{"formula": "Zr in Ti at 400 K", "xc": "ML-r²SCAN", "free energy of segregation to grain boundaries [eV]": -0.17}
{"formula": "LiZn(100) on MgO(100)", "xc": "ML-r2SCAN+rVV10 with HSE06 band edges", "remark": "this method failed a lab check", "electron barrier [eV]": 2.48}
{"formula": "Si0.9Sc0.1O1.95 glass", "xc": "ML-HSE", "remark": "a learned potential made the glass", "estimated gap with tail states [eV]": 6.09}
{"formula": "RbNa2NpCl6", "sg": "C2", "xc": "ML-r2SCAN+rVV10", "hole mass [m_e]": 47}